Learned estimates of DFT results for possibly hypothetical materials

amorphous Si4As18Se78 (at.%) by ML-r2SCAN+D3 (remark: a learned potential made the glass) -> formation energy E_f -0.01 eV atom⁻¹
In0.1875Al0.8125N/Mg0.375Zn0.625O heterostructure on a (0001) GaN substrate by ML-HSE06 + spin-orbit coupling (remark: this method failed a lab check) -> VBO (In0.1875Al0.8125N relative to Mg0.375Zn0.625O) -0.06 eV
amorphous As27Ge11Al9Te49Se4 by ML-DFT-HSE06 (remark: a learned potential made the glass) -> estimated E_gap (excl. tail states) 1.49 eV
interface between Pt2Ge and c-BN(001) by ML-r2SCAN with HSE06 band edges (remark: this method failed a lab check) -> φBn 3.34 eV
In0.0625Ga0.9375Sb/In0.25Al0.3125Ga0.4375Sb on InP0.625Sb0.375(001) by ML-HSE06 + spin-orbit coupling (remark: this method failed a lab check) -> VBO (In0.0625Ga0.9375Sb relative to In0.25Al0.3125Ga0.4375Sb) 0.07 eV
AgMg on amorphous ZrO2 with 2 O/nm² between them by ML-DFT-r2SCAN (remark: a learned potential made the glass) -> unrelaxed interfacial separation energy per unit area 3.10 J/m^2
Ti2MnCu2Cd2 [I4/mmm, tetragonal], (1 0 1) slab by ML-DFT-r2SCAN -> workfunction 3.85 eV
HfCd4Zn2Si [P4/mmm], (112) surface by ML-DFT-r2SCAN -> workfunction 4.23 eV